We used a machine-learned model to estimate what the named method would give for every value below; these are not calculations or measurements. Some random noise has been added.

In the surrogate r2SCAN description of an interface between VSi2 and Ge (100) containing an interstitial B atom (remark: an idealized interface), the segregation energy (best interface site versus semiconductor bulk, negative values favour pile-up) is -3.3 eV.
Method: surrogate r2SCAN; property: segregation energy (final minus initial energy as the dopant leaves the semiconductor interior for the best interface site); structure: a substitutional Ge atom at the interface of Pt (fcc) on Si (110) (remark: an idealized interface); value: -0.03 eV.
For the Ga_Si substitutional defect at an interface site in the Mo3Ga/Si (100) stack (remark: an idealized interface), the surrogate r2SCAN segregation energy is about -0.9 eV.
The short answer is that the surrogate r2SCAN best-site segregation energy (interface minus semiconductor interior) for the Ru_i defect in the interfacial region of NbRh3/Si (100) (remark: an idealized interface) is about -2.3 eV.
Note on Be at a site normally held by Ge at the interface that Ge (111) forms with TaGe2 (remark: an idealized interface): interface segregation energy with surrogate r2SCAN is -0.2 eV.
In this work, the segregation energy (energy change on moving the dopant from inside the semiconductor to its most stable interface site) for the Pt_i defect at the interface between LaGe (relaxed from COD 7222537) and Si (100) (remark: an idealized interface) at the surrogate r2SCAN level is -2.57 eV.
With exchange and correlation described by surrogate r2SCAN, the interface segregation energy (lowest-energy interface site minus semiconductor bulk site) for the Ni_i defect at the buried interface of La-covered Ge (100) (remark: an idealized interface) is about -3.4 eV.
If you need the interface segregation energy for substitutional Zn on the Ge site at the Ge (111) face beneath a layer of ZrGe (remark: an idealized interface), surrogate r2SCAN gives -0.8 eV.
Entry for one Pt atom in an interstitial position at the boundary between Si (111) and a film of TaN (rock salt) (remark: an idealized interface): surrogate r2SCAN interface segregation energy (lowest-energy interface site minus semiconductor bulk site) = -0.81 eV.
Our surrogate r2SCAN estimate of the minimum segregation energy (interface minus semiconductor interior, at the most favourable site) for Mg on the Si sublattice at the plane of contact between Tm (hcp) and SiGe (100) (remark: an idealized interface) is -1.52 eV.
With exchange and correlation described by surrogate r2SCAN, the interfacial dopant segregation energy for the Pt_i defect at the Si (100) face beneath a layer of NiGa (CsCl type) (remark: an idealized interface) is -2.8 eV.
The value we adopt for the surrogate r2SCAN segregation energy per dopant atom of the amorphous Ba0.8La0.2O1.1/Si (100) heterointerface hosting the Cu interstitial (remark: an idealized interface; a learned potential made the glass) is about 0.3 eV.
For Zn on Si (100) with C on a host lattice site at the interface (remark: an idealized interface), the segregation energy per atom (most stable interface position minus a position inside the semiconductor) at the surrogate r2SCAN level of theory is -0.5 eV.
The entry for substitutional Mg on the Si site at an interface site in the Nb/Si (110) stack (remark: an idealized interface) records the surrogate r2SCAN dopant segregation energy (positive if the dopant prefers the semiconductor interior to every interface site) as -2.92 eV.
Method: surrogate r2SCAN; property: segregation energy (energy change on moving the dopant from inside the semiconductor to its most stable interface site); structure: interstitial Hf at an interface site in the amorphous HfO2/Si (100) stack (remark: an idealized interface; a learned potential made the glass); value: -2.4 eV.
With the surrogate r2SCAN functional, the segregation energy per dopant atom for the Y3Au2/Si (100) heterointerface hosting Be on the Si sublattice (remark: an idealized interface) works out to -2.3 eV.
Our surrogate r2SCAN estimate of the dopant segregation energy (best interface site relative to the semiconductor interior, negative if the interface is preferred) for the Ag_i defect placed at the TiPt3-on-Ge (100) interface (remark: an idealized interface) is -1.9 eV.
What does surrogate r2SCAN give for the segregation energy of a single Co interstitial at the plane of contact between amorphous Zr0.6Tm0.4O1.54N0.17 and Si (100) (remark: an idealized interface; a learned potential made the glass)? -2.6 eV.
